All results below come from a machine-learned surrogate that estimates what the named method would give; none is a calculation or measurement. Some random noise has been added.

The ML-predicted HSE06 functional places the interstitial binding energy (relative to the existing neutral cluster and a distant neutral interstitial, positive if bound) for the complex formed when the Cl_i defect joins the BiV complex in silicon at 3.4 eV.
The value we adopt for the ML-predicted HSE06 pair binding energy (energy of the isolated neutral defects minus that of the neutral pair) of W at a site normally held by Ge and Cu substituting for Si in adjacent positions in the SiGe lattice is 0.8 eV.
Within the ML-predicted HSE06 approximation, the pair binding energy for a pair of adjacent defects in silicon comprising one O atom in place of a host Si atom and Nb at an interstitial site (remark: all defects neutral) takes the value 2.4 eV.
For a system consisting of a complex of Re occupying one Si site and an interstitial Li atom at nearest-neighbour separation in SiGe (F-43m), the ML-predicted HSE06 neutral-state binding energy is about 1.49 eV.
For the Cl interstitial held at the vacancy-dopant cluster BeV in Ge, the trapping energy (energy released when the neutral cluster binds one more neutral interstitial) expected from ML-predicted HSE06 is 3.5 eV.
The short answer is that the ML-predicted HSE06 binding energy for W on the Ge sublattice immediately neighbouring a single Pt atom replacing Ge in Ge (Fd-3m) (remark: all defects neutral) is 0.5 eV.
With the ML-predicted HSE06 functional, the binding energy (separated minus paired, all defects neutral) for Au at an interstitial site with one Sn atom in place of a host Si atom as its nearest neighbour in Si (Fd-3m) works out to about 0.16 eV.
We report the ML-predicted HSE06 defect-pair binding energy for the Zr_i defect paired with Li substituting for Si at nearest-neighbour distance in SiGe (F-43m) (remark: all defects neutral) as about 2.7 eV.
The binding energy (drop in energy from two distant neutral defects to one neutral pair) for substitutional H on the Si site paired with the Ru_i defect at nearest-neighbour distance in SiGe, ordered as zinc blende (the real alloy is random), according to ML-predicted HSE06, is about 2.9 eV.
What does ML-predicted HSE06 give for the pairwise binding energy of the first-neighbour pair formed by Ru on the Si sublattice and Cd at a site normally held by Si in silicon (remark: all defects neutral)? 0.3 eV.
The binding energy (drop in energy from two distant neutral defects to one neutral pair) that ML-predicted HSE06 assigns to a substitutional B atom directly beside B on the Ge sublattice in Ge (Fd-3m) is -0.1 eV.
Estimated binding energy (cost of moving the two defects far apart, all species neutral) for Fe occupying one Si site adjacent to the Sn-on-Ge substitution in SiGe (ML-predicted HSE06): 0.2 eV.
For reference, the ML-predicted HSE06 pair stabilization energy (energy saved by combining two neutral defects into a neutral complex) for the Pd_Si substitutional defect adjacent to P at a site normally held by Ge in SiGe (F-43m) is 1.5 eV.
ML-predicted HSE06 predicts the binding energy for Ag at a site normally held by Si in the first coordination shell of one Ca atom in place of a host Si atom in SiGe, ordered as zinc blende (the real alloy is random) (remark: all defects neutral) to be about 0.7 eV.
